Machine-learning estimates, not calculations

{"formula": "monoclinic HfO2", "case": "complex of Cu replacing a Hf atom and Sn replacing a Hf atom", "xc": "ML-HSE06", "fixed-charge binding energy for Cu_Hf(-3) + Sn_Hf(-2) → Cu_Hf–Sn_Hf(-5) [eV]": -0.67}
{"formula": "alpha-Al2O3", "sg": "R-3c", "case": "first-neighbour pair formed by Mg occupying one Al site and an extra Li atom between lattice sites", "xc": "ML-estimated HSE06", "equilibrium binding energy at mid-gap [eV]": 0.59}
{"formula": "hexagonal La2O3", "case": "Si replacing a La atom beside Nb substituting for La", "xc": "surrogate HSE06", "stabilization energy of the pair in Nb_La(+1) + Si_La(+1) → Nb_La–Si_La(+2) [eV]": 0.36}
{"formula": "Hf0.5Zr0.5O2 in hafnia's polar orthorhombic form, with Hf and Zr in alternate (001) planes", "case": "Ge on Zr's site next to Y on Zr's site", "xc": "surrogate HSE06", "E_B (neutral) [eV]": 0.48}